Machine-learning estimates, not calculations

estimated DFT-HSE06 gives the F(i)–Fe(Hf) complex in monoclinic hafnium(IV) oxide (P21/c, #14) a binding energy Eb (positive = bound) for Fe(Hf)^{×} + F(i)^{×} -> (Fe(Hf)-F(i))^{×} of 0.64 eV.
estimated DFT-HSE06 gives the Cl(i)–Na(Ga) complex in wurtzite gallium mononitride a binding energy Eb (positive = bound) for EF at the CBM of 0.42 eV.
ML-predicted DFT-HSE06 gives the Na(i)–Co(i) complex in c-diindium trioxide a binding energy Eb (positive = bound) for Co(i)^{•} + Na(i)^{•} -> (Co(i)-Na(i))^{••} of -0.26 eV.
ML-estimated DFT-HSE06 predicts that P on Si's site next to interstitial H in alpha-quartz SiO2 (P3221) has a binding energy Eb (positive = bound) for P(Si)′ + H(i)′ -> (P(Si)-H(i))′′ of 0.09 eV.
ML-estimated DFT-HSE06 predicts that the S(N)–P(Al) complex in wurtzite aluminium nitride (P63mc, #186) has a binding energy Eb (positive = bound) for neutral pair from neutral constituents of 1.96 eV.
ML-DFT-HSE06 predicts that Cl on C's site next to N on C's site in 4H-SiC (P63mc) has a binding energy Eb (positive = bound) for Cl(C)′ + N(C)^{•} + e⁻ -> (Cl(C)-N(C))′ of 0.82 eV.
ML-DFT-HSE06 gives the I(O)–Fe(Zn) complex in B4 zinc monoxide a binding energy Eb (positive = bound) for Fe(Zn)^{×} + I(O)^{•} -> (Fe(Zn)-I(O))^{•} of 0.33 eV.
estimated DFT-HSE06 gives Ga on Ge's site next to interstitial Be in diamond-cubic Ge (Fd-3m) a binding energy Eb (positive = bound) for neutral pair from neutral constituents of 0.89 eV.
ML-predicted DFT-HSE06 predicts that Ag on Ga's site next to Se on O's site in β-Ga2O3 (C2/m) has a binding energy Eb (positive = bound) for Ag(Ga)′′ + Se(O)^{×} -> (Ag(Ga)-Se(O))′′ of 0.42 eV.
surrogate DFT-HSE06 predicts that Li on Mo's site next to a vacancy of Mo in 2H-MoS2 (P63/mmc) has a binding energy Eb (positive = bound) for Li(Mo)′′ + V(Mo)′ -> (Li(Mo)-V(Mo))′′′ of 1.18 eV.
ML-predicted DFT-HSE06 predicts that Ge on Hf's site next to Re on Zr's site in HfZrO4 (Pc) (an ordered alloy) has a binding energy Eb (positive = bound) for Ge(Hf)^{×} + Re(Zr)^{×} -> (Ge(Hf)-Re(Zr))^{×} of 0.1 eV.
surrogate DFT-HSE06 predicts that the Ti(Ga)–Nb(Ga) complex in zincblende gallium monoarsenide has a binding energy Eb (positive = bound) for Nb(Ga)^{×} + Ti(Ga)^{×} -> (Nb(Ga)-Ti(Ga))^{×} of 0.18 eV.
ML-DFT-HSE06 predicts that the Cu(i)–O(C) complex in diamond (carbon) has a binding energy Eb (positive = bound) for O(C)′ + Cu(i)^{×} -> (O(C)-Cu(i))′ of 4.29 eV.
ML-predicted DFT-HSE06 predicts that the Li(Al)–In(Al) complex in sapphire (aluminum(III) oxide) has a binding energy Eb (positive = bound) for EF at midgap of 0.13 eV.
ML-predicted DFT-HSE06 gives I on N's site next to Lu on Si's site in beta-Si3N4 (P63/m) a binding energy Eb (positive = bound) for I(N)^{••} + Lu(Si)^{×} -> (I(N)-Lu(Si))^{••} of 1.31 eV.
ML-estimated DFT-HSE06 gives the Ti(Zr)–Ba(Zr) complex in monoclinic zirconium(IV) oxide (P21/c, #14) a binding energy Eb (positive = bound) for neutral pair from neutral constituents of 1.01 eV.
ML-estimated DFT-HSE06 gives the Cl(i)–Ga(Si) complex in diamond cubic elemental silicon (Fd-3m, #227) a binding energy Eb (positive = bound) for EF at the CBM of 0.69 eV.
ML-predicted DFT-HSE06 predicts that the H(i)–Cl(P) complex in zincblende gallium monophosphide has a binding energy Eb (positive = bound) for Cl(P)^{•} + H(i)′ -> (Cl(P)-H(i))^{×} of 1.22 eV.
ML-predicted DFT-HSE06 predicts that the P(La)–N(O) complex in hexagonal lanthanum sesquioxide (P-3m1, #164) has a binding energy Eb (positive = bound) for neutral pair from neutral constituents of 1.82 eV.
ML-estimated DFT-HSE06 predicts that the O(N)–As(O) complex in sinoite (disilicon dinitride oxide) has a binding energy Eb (positive = bound) for As(O)′ + O(N)^{•} -> (As(O)-O(N))^{×} of 1.4 eV.
ML-predicted DFT-HSE06 predicts that the Zr(Sc)–As(Sc) complex in bixbyite scandium sesquioxide has a binding energy Eb (positive = bound) for As(Sc)′′ + Zr(Sc)′ -> (As(Sc)-Zr(Sc))′′′ of 0.86 eV.
ML-DFT-HSE06 predicts that the C(i)–Ag(Sn) complex in rutile tin(IV) oxide has a binding energy Eb (positive = bound) for Ag(Sn)′ + C(i)^{••••} -> (Ag(Sn)-C(i))^{•••} of 3.45 eV.
ML-predicted DFT-HSE06 predicts that the V(B)–Ta(B) complex in h-boron nitride (P63/mmc, #194) has a binding energy Eb (positive = bound) for EF at the CBM of 1.92 eV.
ML-estimated DFT-HSE06 predicts that Sr on Ti's site next to Te on O's site in anatase TiO2 (I41/amd) has a binding energy Eb (positive = bound) for Sr(Ti)′′ + Te(O)^{••••} -> (Sr(Ti)-Te(O))^{••} of 1.44 eV.
estimated DFT-HSE06 gives the Mo(In)–B(In) complex in CuAu-type InGaAs2 (long-range-ordered alloy) a binding energy Eb (positive = bound) for neutral pair from neutral constituents of -0.02 eV.
estimated DFT-HSE06 gives the Sn(In)–Cd(Ga) complex in indium gallium zinc oxide (InGaZnO4) (P2/m, #10) (long-range-ordered alloy) a binding energy Eb (positive = bound) for EF at the CBM of 0.35 eV.
ML-estimated DFT-HSE06 gives the Ga(Ti)–As(Ti) complex in tetragonal strontium titanium trioxide a binding energy Eb (positive = bound) for neutral pair from neutral constituents of 2.86 eV.
estimated DFT-HSE06 predicts that the Ta(Sn)–B(Sn) complex in alpha-tin(II) oxide (P4/nmm, #129) has a binding energy Eb (positive = bound) for B(Sn)^{•} + Ta(Sn)^{•} -> (B(Sn)-Ta(Sn))^{••} of 0.01 eV.